Formula, Space group, Functional, Result
K3YPu2Te6, C2/m, ML-HSE06, electronic contribution to the dielectric constant 5.82
K2BaF4, I41/amd, ML-HSE06, electronic contribution to the dielectric constant 1.98
In2Ge2Ru3N6O28, Fd-3m, ML-PBEsol+U, electronic contribution to the dielectric constant 4.41
MgSO4·5H2O, P-1, ML-HSE06, electronic contribution to the dielectric constant 2.21
LaNaO2, R-3m, ML-B3LYP, electronic contribution to the dielectric constant 3.33
W4B6O15, R3, ML-r2SCAN, electronic part of the relative permittivity at the r²SCAN level 3.67
BaSc2Se4, P2/m, ML-r2SCAN, electronic part of the relative permittivity at the r²SCAN level 6.60
CeSe2Br2, C2/m, ML-r2SCAN, electronic contribution to the dielectric constant 5.86
Sr2PaP3, C2/m, ML-r2SCAN, electronic part of the relative permittivity at the r²SCAN level 10.4
NaBeAsO4, R3, ML-HSE06, electronic contribution to the dielectric constant 2.54
MgMn2V3P4O16, P21/c, ML-HSE06, electronic contribution to the dielectric constant 2.99
K2CeO3, Cmc21, ML-HSE06, electronic contribution to the dielectric constant 3.12